# Estimates from a network trained on simulations for materials that may not exist (not simulated directly)

amorphous Si0.9Y0.1O1.95 on SiGe3 by ML-r2SCAN with hybrid band edges (remark: a learned potential made the glass; this method failed a lab check) -> electron barrier height 3.78 eV